Task: estimate the ML-r²SCAN+rVV10 with HSE06 band edges result for the Sr₃P₂O₈ (011̄2)/cubic CdSe (110) interface.
Answer: valence band step from CdSe to Sr₃P₂O₈ -2.07 eV

Q: What does ML-r²SCAN+rVV10 give for amorphous MgO₀.₇₆N₀.₁₆ (remark: a learned potential made the glass)?
A: The ΔE_form is -2.32 eV per atom.

Task: estimate the ML-r²SCAN+rVV10 with HSE06 band edges result for Al vacancy in Ca3AlAs3 (Pnma) (in the growth that favours it most) (remark: further charges may be stable).
Answer: defect formation energy with EF halfway between the VBM and CBM 1.57 eV

Task: estimate the ML-r²SCAN and r²SCAN+rVV10 result for Cs₂TeSe₄ (C2/m).
Answer: optical dielectric constant 6.94